Formula	Symmetry	Case	Functional	Remark	Result
cubic silver bromide	Fm3̄m, cubic	-	ML-HSE06	-	estimated electronic band gap 1.91 eV
monoclinic NaBa₄B₁₀O₁₈BrF₂	P2₁/c, monoclinic	-	ML-r2SCAN	-	high-frequency dielectric constant 2.75
Ta₂₁.₇Al₇.₆Mg₂.₅O₆₈.₂ glass	-	-	ML-r2SCAN	a learned potential made the glass	ΔE_form -2.96 eV/atom
tetragonal Bi₆O₈Se	P4/mmm, tetragonal	-	ML-HSE06	-	high-frequency dielectric constant 6.85
orthorhombic C₆H₂K₂N₂O₄	Pnma, orthorhombic	-	ML-r²SCAN+rVV10	-	effective mass of electrons 5.0 m_0
double-layer TeZrSe₄	-	-	ML-r²SCAN+rVV10	this method failed a lab check	separation work 0.277 J/m2
CuCd2AlTe4	P-1	(001) surface	ML-r²SCAN+rVV10	-	valence band maximum below the vacuum level 5.17 eV
Sr11MgP9	Pc	-	ML-r²SCAN+rVV10	-	effective mass of holes 2.24 m_0
(101̄0)-oriented hexagonal Ba₃RhAs₃ surface	P6₃, hexagonal	-	ML-r2SCAN	-	surface energy σ 0.54 J/m2
Cu₃Al(100) on top of MgSiN₂(100)	-	-	ML-r²SCAN+rVV10	this method failed a lab check	interface separation energy 2.02 J/m2
YPd3 on AlSb(001)	-	-	ML-r²SCAN with HSE06 band edges	this method failed a lab check	φ_Bn 0.90 eV
HfNb4N4	I4/m	-	ML-r²SCAN, quasi-harmonic to first order	-	direction-averaged linear expansion coefficient α_L(300 K) computed with the r2SCAN functional 5.7 ppm/K
tetragonal Be₅NiTe₆	P4₂/mmc, tetragonal	Ni vacancy	ML-r²SCAN+rVV10 with HSE06 band edges	further charges may be stable	(1+/0) donor level above the valence band 0.10 eV
CoFe3	P21/c	(001) surface	ML-r²SCAN+rVV10	-	work function Φ 4.59 eV
cubic Sr₆HfSe₈	Fm3̄m, cubic	-	ML-HSE06	-	estimated electronic band gap 2.97 eV
Ni₃Sn₄(001)/Ba₃MgNb₂O₉(011̄1) interface	-	-	ML-r²SCAN+rVV10 with HSE06 band edges	this method failed a lab check	φ_Bn 0.60 eV